{"compound": "As34Ga35Se31 glass", "method": "ML-r2SCAN with HSE06's shift", "remark": "a learned potential made the glass; this method failed a lab check", "predicted Tauc gap energy ET [eV]": 1.28}
{"compound": "Ta0.53P0.47O2.5 glass", "method": "ML-r2SCAN with HSE06's shift", "remark": "a learned potential made the glass; this method failed a lab check", "predicted Tauc gap energy ET [eV]": 4.78}
{"compound": "B2O3-MgO glass (40 mol% MgO, balance B2O3)", "method": "ML-r2SCAN with HSE06's shift", "remark": "a learned potential made the glass; this method failed a lab check", "predicted Tauc gap energy ET [eV]": 7.13}
{"compound": "Si0.81Y0.11Al0.08O1.905 glass", "method": "ML-r2SCAN with HSE06's shift", "remark": "a learned potential made the glass; this method failed a lab check", "predicted Tauc gap energy ET [eV]": 6.74}
{"compound": "amorphous Co58Ti42 oxide", "method": "ML-r2SCAN with HSE06's shift", "remark": "a learned potential made the glass; this method failed a lab check", "predicted Tauc gap energy ET [eV]": 3.86}
{"compound": "Ge48P19Se33 glass", "method": "ML-r2SCAN with HSE06's shift", "remark": "a learned potential made the glass; this method failed a lab check", "predicted Tauc gap energy ET [eV]": 0.58}
{"compound": "amorphous Fe84Pb16 oxide", "method": "ML-r2SCAN with HSE06's shift", "remark": "a learned potential made the glass; this method failed a lab check", "predicted Tauc gap energy ET [eV]": 3.55}
{"compound": "amorphous W oxynitride with 81% N", "method": "ML-r2SCAN with HSE06's shift", "remark": "a learned potential made the glass; this method failed a lab check", "predicted Tauc gap energy ET [eV]": 2.70}